Surrogate-model predictions

1. baddeleyite (ZrO2), one La atom in place of a host Zr atom as a nearest neighbour of Cu on the Zr sublattice: estimated HSE06 binding energy (positive if they attract) (Cu_Zr(-3) + La_Zr(-1) → Cu_Zr–La_Zr(-4)) -0.1 eV
2. β-Si3N4 (P63/m), nearest-neighbour configuration of the K_Si substitutional defect and a single Si atom replacing N: ML-estimated HSE06 energy lowering upon pairing, K_Si(+1) + Si_N(+1) → K_Si–Si_N(+2) 5.67 eV
3. β-Ga2O3, first-neighbour pair formed by Sc on the Ga sublattice and a single Si atom replacing Ga: surrogate HSE06 neutral complex dissociation energy 0.07 eV
4. Si2N2O (Cmc21), complex formed by arsenic at the oxygen position and an interstitial vanadium atom: ML-HSE06 binding energy of the complex for As_O^- + vanadium_i^0 → (As_O-vanadium_i)^- (energy released on pairing) 0.7 eV
5. wurtzite GaN (P63mc), yttrium substituting for gallium next to zinc substituting for gallium: estimated HSE06 binding energy (positive if they attract) (Y_Ga(0) + Zn_Ga(-1) → Y_Ga–Zn_Ga(-1)) 0.05 eV
6. α-quartz SiO2, Re_Si-Sn_Si pair: ML-predicted HSE06 energy gain upon Re_Si(+3) + Sn_Si(0) → Re_Si–Sn_Si(+3) -0.19 eV
7. zinc-blende SiC, substitutional K on the Si site and one Re atom in place of a host C atom side by side: ML-predicted HSE06 binding energy of the pair in charge state 0 3.64 eV
8. zinc blende SiGe, vanadium-for-Si substitution neighboring a C-for-Si substitution, long-range-ordered alloy: estimated hybrid DFT (HSE06) E_bind (C_Si (q = 0) + vanadium_Si (q = -1) -> (C_Si-vanadium_Si) (q = -1), positive = bound) 0.12 eV
9. cubic BN, Li on the B site next to Mg at a B site: surrogate HSE06 neutral complex dissociation energy 1.7 eV
10. monoclinic HfO2 (P21/c), O interstitial beside Y substituting for Hf: surrogate HSE06 binding energy (positive if they attract) (Y_Hf(-1) + O_i(+1) → Y_Hf–O_i(0)) 0.64 eV
11. wurtzite AlN, Hf replacing an Al atom paired with Lu in place of one Al atom: ML-predicted HSE06 neutral complex dissociation energy 0.43 eV
12. HfSiO4 (I41/amd), P_Si-F_i pair: surrogate HSE06 pair binding energy for a Fermi level at mid-gap 0.59 eV
13. zinc-blende ZnTe, Cu occupying one Zn site in the first coordination shell of the H_i defect: surrogate HSE06 binding energy associated with Cu_Zn(-1) + H_i(-1) → Cu_Zn–H_i(-2) -0.3 eV
14. germanium, Pt on Ge's site next to interstitial Li: surrogate HSE06 binding energy (positive if they attract) (Pt_Ge(-1) + Li_i(+1) → Pt_Ge–Li_i(0)) 0.53 eV
15. Hf0.5Zr0.5O2 in hafnia's polar orthorhombic form, with Hf and Zr in alternate (001) planes, Na on Hf's site next to interstitial C: surrogate HSE06 fixed-charge binding energy for Na_Hf(-3) + C_i(-2) → Na_Hf–C_i(-5) -0.45 eV
16. ZrSiO4 (I41/amd), Fe on Zr's site next to Y on Zr's site: estimated HSE06 binding energy when E_F lies at the valence band's top 0.31 eV